Neural-network predictions.

ML-r²SCAN gives MnGdO4 [I4_1/amd] a compression modulus of 134 GPa.